Learned estimates of DFT results for materials that may not exist.

1. C6H6AgClO4 [P-1]: ML-r2SCANh static k value 4.8
2. Sr₃Ir₂H₁₂ [#164]: ML-r²SCAN static k value 10
3. Y₉Ga₅S₂₁ [#146]: ML-r²SCAN static k value 17
4. AgCuIn₂S₄ [#7]: ML-r²SCAN static k value 11
5. KNiF₅ [#14]: ML-r2SCAN and r2SCAN+rVV10 static k value 5.4
6. Na₂(HPO₃)₃ [#176]: ML-r²SCAN static k value 5.0
7. CsIrZnH₆ [#149]: ML-r²SCAN static k value 8
8. La₃Tl₂P₄S₁₅ [#35]: ML-r²SCAN static k value 12
9. SrHF3 [P-6m2]: ML-PBE0 static k value 10
10. CuAsO₄ [#14]: ML-r2SCAN+U, with HSE06's ε∞ static k value 13
11. CsAg3O2 [Ibam]: ML-r²SCAN static k value 8
12. AlMg2O2(PO4) [Pnma]: ML-r²SCAN static k value 7
13. Y₂MgF₈ [#5]: ML-r²SCAN static k value 8
14. LaScZnSb₂S₇ [#20]: ML-r²SCAN static k value 39
15. Sr₂CaMoN₄ [#2]: ML-r²SCAN static k value 14
16. RaAg₂HfS₄ [#23]: ML-r2SCAN and r2SCAN+rVV10 static k value 11
17. Ag2CoCl4 [P2/m]: ML-r2SCAN+U and HSE06 static k value 8
18. PbSnS₂ [#160]: ML-r2SCAN and r2SCAN+rVV10 static k value 41
19. BAsO₃ [#14]: ML-r2SCAN and r2SCAN+rVV10 static k value 5.6
20. TlGaMo₂O₈ [#164]: ML-r²SCAN static k value 10
21. Li₂Ac₅Ag₃O₁₀ [#194]: ML-r²SCAN static k value 14
22. CdYAl₃O₇ [#4]: ML-r²SCAN static k value 11
23. Mn₃AlFeP₆O₁₉ [#146]: ML-r2SCAN+U and HSE06 static k value 8
24. MgZnTe2 [P-4m2]: ML-r2SCANh static k value 9
25. Cu3TcF7 [Cm]: ML-PBEsol+U static k value 10
26. Sr2GaAsO6 [P21/m]: ML-r²SCAN static k value 24
27. Mg₆CoMnO₈ [#123]: ML-r2SCAN+U and HSE06 static k value 11
28. K₂Sc₂Mo₃Se₇ [#12]: ML-r2SCAN and r2SCAN+rVV10 static k value 14
29. FeSn₂(CN)₆ [#147]: ML-r2SCAN and r2SCAN+rVV10 static k value 8
30. BiAuO₃ [#40]: ML-r2SCAN and r2SCAN+rVV10 static k value 23
31. Sr₂Al₃Ga₃Te₃W₂O₂₆ [#2]: ML-r2SCAN+U static k value 14
32. KBC₂O₆ [#5]: ML-r2SCANh static k value 4.7